Calculated results with some random noise added

1. Hf0.5Zr0.5O2 in hafnia's polar orthorhombic form, with Hf and Zr in alternate (001) planes, La on Zr's site next to N on O's site: approximate HSE06 binding energy (positive if they attract) (between neutral defects) 2.4 eV
2. 4H-SiC in P63mc, B on C's site next to B on Si's site: approximate HSE06 reaction energy gain for B_C(-1) + B_Si(-1) → B_C–B_Si(-2) -0.39 eV
3. InGaZnO4 in P2/m, W_In-V_In complex, an ordered alloy: approximate HSE06 binding energy when E_F lies at the conduction band's bottom 2.55 eV
4. monoclinic ZrO2, Mg on Zr's site next to N on O's site: approximate HSE06 (remark: Mg_Zr–N_O(+5) has rearranged away from the named sites; Mg_Zr–N_O(+5) may not be converged; the host may rearrange around Mg_Zr(+2)) binding energy (positive if they attract) (Fermi level at the host's own trapped hole's level) 2.46 eV
5. β-Ga2O3, zirconium substituting for gallium paired with an oxygen interstitial: approximate HSE06 Fermi-level-dependent binding energy at the conduction band's bottom 1.95 eV
6. zinc-blende GaAs in F-43m, selenium in place of one arsenic atom paired with a missing gallium atom: approximate HSE06 (remark: v_Ga can rearrange into a lower defect) stabilization energy of the pair in Se_As(+1) + v_Ga(-1) → Se_As–v_Ga(0) 0.57 eV
7. bixbyite In2O3, 1NN complex of a single F interstitial with the Ge-on-In substitution: approximate HSE06 (remark: Ge_In–F_i can rearrange into a lower defect; F_i can rearrange into a lower defect) fixed-charge binding energy (q = 0) 0.58 eV
8. wurtzite AlN, nearest-neighbor pair of substitutional oxygen on the nitrogen sublattice and hafnium at an aluminum site: approximate HSE06 binding energy (attraction positive) for Hf_Al(0) + O_N(0) → Hf_Al–O_N(0) 1.02 eV
9. ferroelectric orthorhombic HfO2, Ti_Hf substitutional defect as a nearest neighbour of Y at a site normally held by Hf: approximate HSE06 energy gain upon Ti_Hf(-2) + Y_Hf(-1) → Ti_Hf–Y_Hf(-3) -0.16 eV
10. rutile SnO2, Zn-on-Sn substitution directly beside Zn occupying one Sn site: approximate HSE06 binding energy (attraction positive) for Zn_Sn(-2) + Zn_Sn(-1) → Zn_Sn–Zn_Sn(-3) 0.16 eV
11. Si2N2O in Cmc21, nearest-neighbor pair of P on the Si site and a P_Si substitution: approximate HSE06 neutral complex dissociation energy 3.14 eV
12. wurtzite GaN in P63mc, B on Ga's site next to Mn on Ga's site: approximate HSE06 binding energy (attraction positive) for B_Ga(0) + Mn_Ga(+1) → B_Ga–Mn_Ga(+1) -0.06 eV
13. wurtzite ZnO, Al on Zn's site next to a vacancy of Zn: approximate HSE06 fixed-charge binding energy (q = -1) 1.53 eV
14. diamond cubic Si in Fd-3m, Sn_Si substitutional defect and the Cl interstitial on neighbouring sites: approximate HSE06 binding energy associated with Sn_Si(0) + Cl_i(0) → Sn_Si–Cl_i(0) -0.1 eV
15. MgO in Fm-3m, B in place of one Mg atom paired with Sc on the Mg site: approximate HSE06 binding energy with the Fermi level at mid-gap 0.14 eV
16. tetragonal SrTiO3, single Sc atom replacing Ti and Sc substituting for Ti side by side: approximate HSE06 (remark: sensitive to the host's soft mode; the perfect host can distort, which the reference lacks) binding energy of the pair in charge state -2 -0.07 eV
17. rutile GeO2, complex of N at an O site and a H_i interstitial: approximate HSE06 E_B (neutral) 3.32 eV
18. 2H-WSe2, nearest-neighbor pair of a W vacancy and Ta in place of one W atom: approximate HSE06 complex binding energy for total charge 0 0.71 eV